Machine-learning estimates, not calculations

crystal; symmetry; system; theory; remark; result
HfO2; Pca21; Sr on Hf's site next to interstitial F; ML-estimated HSE06; -; E_bind (energy cost of separating the pair) for Sr_Hf^{×} + F_i′ ⇌ (Sr_Hf–F_i)′ 1.84 eV
hexagonal La2O3; #164; diffusion of interstitial As, q = +1; ML-estimated r2SCAN; -; migration barrier 0.97 eV
tetragonal ZrSiO4; #141; substitutional Cd on the Zr site adjacent to substitutional Ba on the Zr site; ML-HSE06; -; E_bind (energy cost of separating the pair) for neutral defects 0.86 eV
alpha-quartz SiO2; -; Na interstitial adjacent to a Si vacancy; ML-HSE06; shallow levels aren't counted; (-3/-2) defect level above the top of the valence band 4.96 eV
4H-SiC; -; Li interstitial adjacent to substitutional Se on the Si site; surrogate HSE06; shallow levels aren't counted; (+1/+2) defect level above the top of the valence band 1.29 eV
ZnSe; -; migration of the Nb_Zn–V_Zn pair, q = -2; estimated r2SCAN; -; migration barrier 1.71 eV
wurtzite AlN; P63mc; Be on Al's site next to Lu on Al's site; ML-estimated HSE06; -; E_bind (energy cost of separating the pair) for EF at midgap 0.17 eV
diamond cubic Si; Fd-3m; N on Si's site next to interstitial Si; ML-predicted HSE06; -; E_bind (energy cost of separating the pair) for N_Si′ + Si_i^{×} ⇌ (N_Si–Si_i)′ 3.81 eV